crystal	space group	case	theory	remark	result
kieserite (MgSO4·H2O)	-	substitutional Li impurity at the Mg site	ML-r2SCAN with HSE06 band edges	further charges may be stable	transition level above valence band (0/-1) 1.98 eV
Ti	No. 194	Al in dilute solid solution	ML-r2SCAN meta-GGA	-	heat of solution from its element -1.01 eV
VCo2O5	No. 15	-	ML-r2SCAN+U	-	energy of formation -1.70 eV per atom
C16H10ClN3O2Zn	P21/m	-	ML-r2SCAN+rVV10	-	estimated band gap 2.50 eV
SrPdP2O8	No. 79	-	ML-r2SCAN meta-GGA	-	energy of formation -2.12 eV per atom
Sc3NaO5(1 0 1) slab	No. 62	-	ML-r2SCAN meta-GGA	-	surface energy 1.04 J/m²
Nb	No. 213	Sn in dilute solid solution	ML-r2SCAN meta-GGA	-	heat of solution from its element -0.97 eV
NaH4PO8Se	No. 4	-	ML-r2SCAN and r2SCAN+rVV10	-	electronic permittivity 2.41
RhTeO4(0 1 0) slab	No. 7	-	ML-r2SCAN meta-GGA	-	surface energy 0.92 J/m²
CuCdAlTe3	C222	(001) surface	ML-r2SCAN meta-GGA	-	ionization potential 5.03 eV
CuZn(110) on ZnF2(110) (rutile structure)	-	-	ML-r2SCAN+rVV10	this method failed a lab check	work of separation 0.64 J/m²
amorphous niobium-silicon-boron (5 at.% Nb, 12 at.% Si and 83 at.% B)	-	-	ML-r2SCAN meta-GGA	a learned potential made the glass	formation energy 0.10 eV/atom